Approximate values: calculated results with some random noise added.

The approximate r2SCAN prediction for the interfacial segregation energy (Si bulk reference) of an interfacial P_Ge or P_Si defect in the Si0.5Ge0.5/Si(111) heterostructure (impurity sheet density 0.65×10¹⁴ cm⁻²) (remark: the alloy is an ordered stand-in) is about -0.1 eV.
Question: For vacancy-mediated Ru diffusion on the Ni sublattice in NiSi (nickel monosilicide) (Pnma, orthorhombic), what is the upper limit of the migration energy for three-dimensional diffusion in approximate r2SCAN? Answer: 3.0 eV.
At the approximate HSE06+SOC level, the VBO (In0.3125Al0.6875As0.25Sb0.75 relative to AlSb) for the In0.3125Al0.6875As0.25Sb0.75/aluminum antimonide heterojunction on AlSb(001) is about -0.2 eV.
We consider vacancy-mediated Se diffusion on the Si sublattice in Si (silicon) (q = 0, unpaired electrons: 2) (remark: If the spin changes on the way, to 0 unpaired electrons, the barrier in r2SCAN could be as low as 2.00 eV; If the spin changes on the way, to 0 unpaired electrons, the barrier in HSE06 could be as low as 2.01 eV), for which the approximate HSE06 migration barrier in all three dimensions is about 2.4 eV.
Applied to the InAs/GaSb(001) heterojunction with an interfacial N_Sb defect (impurity sheet density 1.33×10¹⁴ cm⁻²), approximate r2SCAN gives the energy on the Sb site in the first atomic layer of GaSb relative to the main interface site as 0.0 eV.
Question: For an interfacial Zn_Ge or Zn_Si defect in the Si0.5Ge0.5/Si(111) heterostructure (impurity sheet density 0.65×10¹⁴ cm⁻²) (remark: the alloy is an ordered stand-in), what is the interfacial segregation energy (Si bulk reference) in approximate r2SCAN? Answer: about -0.5 eV.
The E(solute at interface) − E(solute in bulk Si0.5Ge0.5) for C in place of Ge or Si at the interface of Si0.5Ge0.5 on Si(111) (0.65×10¹⁴ per cm²) (remark: the alloy is an ordered stand-in), according to approximate r2SCAN, is -0.08 eV.
Going by approximate HSE06, the E_mig within the (0 0 1) plane for diffusion of interstitial N in WSe2 (tungsten diselenide) (P63/mmc, bulk 2H, q = 0, unpaired electrons: 1) should be 2.05 eV.
Approximate HSE06 pair binding energy (energy cost of separating the pair) for (La_Zr-N_O) (q = +4) formed from La_Zr (q = -1) + N_O (q = +5) for the (N_O + La_Zr) complex in zircon (ZrSiO4) (remark: La_Zr–N_O(+4) may not be converged; the host may rearrange around La_Zr–N_O(+4); N_O(+5) can rearrange into a lower defect; N_O(+5) may not be converged; the host may rearrange around N_O(+5)): 1.15 eV.
The predicted change in electron Schottky barrier height for an amorphous Ti0.50Si0.50 contact on Si (sample 14) with As in place of the Si atom at site 11 in the film (adjacent to 8 Ti and 1 Si), using approximate HSE06+SOC, is -0.04 eV.
